Properties predicted by machine learning for known or invented materials (not simulated directly).

Q: What does ML-r2SCAN give for Ra and V on each other's sites in V2Ra2O7 [#63] (charge: 0)?
A: The energy to exchange two nearby atoms is 5.15 eV.

Q: What does ML-r2SCAN+rVV10 give for the (001) surface of K2AuAlCl6 [C2]?
A: The surface energy is 0.18 J/m².

Q: What does ML-r2SCAN give for the interface between AlRu and amorphous HfSiO4 (remark: a learned potential made the glass)?
A: The unrelaxed work of separation is 1.36 J/m².

Task: estimate the ML-r2SCAN with HSE06 band edges result for a Mg3La/Ge(111) stack (remark: this method failed a lab check).
Answer: electron barrier 0.45 eV

Q: What does an ML model of a dielectric-dependent hybrid+SOC give for the β-Al1.5In0.5O3/β-Al0.75Ga1.25O3 interface, (010) orientation, at the in-plane lattice constant of β-AlGaO3 (remark: this method failed a lab check)?
A: The electron barrier from the first layer into the second is 0.08 eV.

Q: What does ML-r2SCAN+rVV10 with HSE06 band edges give for the antiperovskite Ti3AlN(110)/ferroelectric orthorhombic ZrO2(110) interface (remark: this method failed a lab check)?
A: The electron barrier is 1.12 eV.

Q: What does ML-RPBE give for the (1 1 0) face of Cd2Pd9Nb [#123]?
A: The adsorption energy of H by RPBE is -0.38 eV.

Task: estimate the ML-r2SCAN+rVV10 result for WBi2O7 [#2].
Answer: mean electron effective mass 1.17 electron masses

Q: What does ML-r2SCAN give for a WRh3/InP(100) stack?
A: The interface energy is 0.16 J/m².

Q: What does ML-r2SCAN give for SrTl4Sn2 [P42/mnm]?
A: The bulk modulus is 35.5 GPa.

Q: What does ML-r2SCAN+rVV10 give for amorphous Ge20Te76S4 (remark: a learned potential made the glass)?
A: The density is 5.34 g/cm³.

Q: What does ML-r2SCAN give for In5Bi3O12 [#230]?
A: The estimated band gap is 2.99 eV.

Q: What does ML-HSE06 give for SnCrMgLaO6 [#7]?
A: The electronic permittivity is 4.23.

Q: What does ML-r2SCAN give for HfLu on amorphous SiO2 (remark: a learned potential made the glass; this method failed a lab check)?
A: The effective work function is 3.34 eV.

Q: What does ML-r2SCAN give for Co and V on each other's sites in Co3V [#194] (charge: 0)?
A: The energy to exchange two nearby atoms is 1.04 eV.

Q: What does ML-r2SCAN give for the (1 1 1) face of CuAl3Fe2 [#227]?
A: The adsorption energy of H by r2SCAN is -0.68 eV.

Task: estimate the ML-r2SCAN+rVV10 result for two-layer Bi3TeI7 (remark: this method failed a lab check).
Answer: work of separation 0.206 J/m²

Task: estimate the ML-r2SCAN+rVV10 result for KFr2SbBr6 [#225].
Answer: hole mass 2.43 m_e

Q: What does ML-r2SCAN give for K3Pb(HF2)F6 [P42/mnm]?
A: The mean electron effective mass is 1.64 electron masses.

Task: estimate the ML model of a dielectric-dependent hybrid+SOC result for Y0.5Bi0.5ScO3/PbHfO3 on SrTiO3(001) (remark: this method failed a lab check).
Answer: hole barrier from the first layer into the second 0.22 eV

Q: What does ML-r2SCAN give for amorphous Zn64Ga22Sn14 oxide (remark: a learned potential made the glass)?
A: The static dielectric constant is 13.1.

Task: estimate the ML-r2SCAN result for Al4Sr7Ge9 [#42].
Answer: plasma frequency 1.98 eV

Q: What does ML-r2SCAN+rVV10 give for Sn3Nb2C [#164]?
A: The shear modulus is 40.7 GPa.

Q: What does ML-r2SCAN+rVV10 give for the (0 0 1) face of NaRbTe [#129]?
A: The ionization potential is 3.34 eV.